Within an ML model of a dielectric-dependent hybrid + spin-orbit coupling, the β-Al0.75Ga1.25O3/β-AlGaO3 heterojunction, coherently strained to (010)-oriented β-Ga2O3 (remark: this method failed a lab check) is found to have a conduction band offset Ec(second layer) − Ec(first layer) of 0.31 eV.
Within ML-r2SCAN+rVV10, In2(Sb2H6)F8·2H2O (P-1) (remark: without LO-TO splitting) is found to have a maximum zone-center phonon frequency (no LO-TO splitting) of 3775 cm⁻¹.
Within ML-r2SCAN meta-GGA, orthorhombic Au3Ga2Rb (Pnma, orthorhombic) is found to have an estimated band gap Eg of 0.00 eV.
amorphous Si32.6Y2.6Ta2.2O38.1N24.4 was studied in ML-HSE06 hybrid DFT (remark: a learned potential made the glass), where its estimated bandgap energy with band tails included equals 3.79 eV.
Within ML-r2SCAN+rVV10 with HSE06 band edges, monolayer GaS on Ir(100) (remark: this method failed a lab check) is found to have an n-type barrier height of 1.04 eV.
Within ML-r2SCAN meta-GGA, orthorhombic AlLi3O4Rb2 (I212121, orthorhombic) (remark: without LO-TO splitting) is found to have a maximum zone-center phonon frequency (no LO-TO splitting) of 733 cm⁻¹.
Within ML-r2SCAN with hybrid band edges, Ho0.9Sc0.1O1.5 on a gallium nitride substrate (remark: a learned potential made the glass; this method failed a lab check; 4f levels left out) is found to have a conduction band offset Ec(insulator) − Ec(semiconductor) of 1.31 eV.
hexagonal C2MoRe3 (P-6m2, hexagonal) was studied in ML-r2SCAN meta-GGA, where its intrinsic resistivity at 300 K equals 14.0 micro-ohm cm.
Sn4C2NS (P-6m2) was studied in ML-r2SCAN meta-GGA, where its estimated band gap Eg equals 0.00 eV.
Within ML-HSE06 hybrid DFT, orthorhombic AuCsMgS2 (Cmme, orthorhombic) is found to have an ε∞ of 4.30.
the orthorhombic Bi2Te3 (301) surface (Pnma, orthorhombic) was studied in ML-r2SCAN+rVV10, where its E_surf equals 0.29 J/m2.
Rh(001) on MoSi2(001) (molybdenum disilicide structure) was studied in ML-r2SCAN+rVV10 (remark: this method failed a lab check), where its work of separation equals 5.43 J/m2.
Within ML-r2SCAN+rVV10 with HSE06 band edges, Sn(100) on CaMoO4(001) (scheelite structure) is found to have an n-type barrier height of 0.61 eV.
P-1 HfZrO4(001) [baddeleyite (001)] on C2/m As2Te3(001) was studied in ML-r2SCAN+rVV10 with HSE06 band edges, where its valence band offset Ev(film) − Ev(substrate) equals -3.06 eV.
Within ML-r2SCAN meta-GGA, the gallium antimonide (110)/ZrRu2 interface is found to have an energy per unit interface area of 0.40 J/m2.
Within ML-r2SCAN+rVV10 with HSE06 band edges, Ir(001) on LaPO4(001) (monazite structure) is found to have an n-type barrier height of 3.94 eV.
Within ML-r2SCAN+rVV10, cobalt (0001)/magnesium fluoride (110) (remark: this method failed a lab check) is found to have a work of separation of 0.61 J/m2.
The (11-20) surface of Al2Zn14Fe7Mo (P-6) was studied in ML-r2SCAN meta-GGA, where its work function equals 4.39 eV.
Within ML-r2SCAN with HSE06 band edges, a Cd-on-Ti antisite defect in triclinic Cd4N4Ti (P-1, triclinic) (optimal growth conditions for forming the defect) (remark: further charges may be stable) is found to have a defect formation energy with EF halfway between the VBM and CBM of 3.12 eV.
Within ML-r2SCAN meta-GGA, the monoclinic Ca2FeSi2 (11-1) surface (C2/m, monoclinic) is found to have an energy of fluorine adsorption with the regularized-restored SCAN (r²SCAN) functional of -2.61 eV.
Within ML-r2SCAN meta-GGA, trigonal Bi7NbO48Ru16 (P-31m, trigonal) is found to have an ε_elec from r2SCAN of 13.9.
Within ML-r2SCAN with HSE06 band edges, Ge on As's site in As4Ge3O12 (I-43d) (remark: further charges may be stable) is found to have a (−1/0) acceptor level above the valence band of 2.46 eV.
Within ML-r2SCAN with hybrid band edges, amorphous Sn0.6Si0.4O2 on 4H-SiC (remark: a learned potential made the glass; this method failed a lab check) is found to have a conduction band offset Ec(insulator) − Ec(semiconductor) of -0.93 eV.
Within ML-r2SCAN meta-GGA, monoclinic Cu2F6Zn (C2/m, monoclinic) is found to have a modulus of rigidity of 25.4 GPa.